CoAl(110) on Si-ended V3Si(111) (A15 structure); ML-r2SCAN+rVV10 (remark: this method failed a lab check); work of separation: 3.67 J/m²
single-layer SnSe2/Ir (111); ML-r2SCAN+rVV10; unrelaxed work of separation: 2.80 J/m²
Al4NiPd2Zr [R-3m]; ML-DFT (r2SCAN); plasma frequency: 4.69 eV
CuGeMnNiO4 [P2/m]; ML-DFT (r2SCAN) (remark: without LO-TO splitting); highest zone-center phonon frequency: 697 cm-1
Ca7HfN6 [P21/c], neutral V_N, N-rich; ML-DFT (r2SCAN); formation energy: 3.10 eV
Co2MnNZn [R-3m]; ML-DFT (r2SCAN); predicted band gap: 0.00 eV
Ba3P2Te6(10-11) surface [R-3c]; ML-DFT (r2SCAN); surface energy: 0.25 J/m2
Fm-3m Cu(111) on P4/mmm NbRu(101); ML-r2SCAN+rVV10 (remark: this method failed a lab check); work of separation: 3.78 J/m²
BaAu2P4 (001)/NaInS2 (10-14) heterojunction, coincidence cell 2; ML-r2SCAN+rVV10 with HSE06 band edges; valence offset (film less substrate): 1.69 eV
C10H16O5 [P1]; ML-r2SCAN, quasi-harmonic to first order; mean linear thermal expansion at 300 K by r2SCAN: 24.5 10⁻⁶/K
CuS8Sc4(111) surface [F-43m]; ML-DFT (r2SCAN); surface energy: 0.38 J/m2
P213 CoSi(111) on Pmc21 AlGaN2(110) [wurtzite (10-10)], fit 2; ML-r2SCAN+rVV10 (remark: this method failed a lab check); work of separation: 2.66 J/m²
interface between In (101) and V-terminated aluminium diboride-type VB2 (0001); ML-r2SCAN+rVV10 (remark: this method failed a lab check); work of separation: 3.23 J/m²
Ag2S4SrV [I-42m]; ML-DFT (r2SCAN); shear modulus: 14.7 GPa
HfO3Sn [R-3], Ta_Hf; an ML model of the study of a defect (r2SCAN+rVV10, against HSE06's band edges) (remark: further charges may be stable); defect's formation energy in mid-gap, under the growth that favours it: 0.87 eV
a-Si0.85La0.15O1.4N0.35; an ML model of a learned potential; density: 3.10 g/cm³
interface between Ni (111) and Ti-terminated 211 MAX-type Ti2SnC (0001); ML-r2SCAN+rVV10 (remark: this method failed a lab check); work of separation: 5.26 J/m²
KCoO2 [P4/nmm]; ML-hybrid DFT (HSE06); electronic permittivity: 3.67
LaYAg2Ge2 [P4/mmm]; ML-DFT (r2SCAN) (remark: without LO-TO splitting); highest zone-center phonon frequency: 210 cm-1
aluminum containing dissolved zinc at 900 kelvin; ML-DFT (r2SCAN); free energy of segregation to grain boundaries: -0.16 eV
AsLaO4 [P21/c]; ML-hybrid DFT (HSE06); electronic permittivity: 3.42
Cr2Ni2Si6Te3Ti3(10-1) surface [C2/m]; ML-DFT (r2SCAN); surface energy: 0.55 J/m2
As2Cs2GaIr2Pt2Si [C2]; ML-DFT (PBEsol); bulk modulus: 52 GPa
PRhSe [P2], V_Se; ML-r2SCAN with HSE06 band edges (remark: further charges may be stable); transition level above valence band (0/-1): 0.99 eV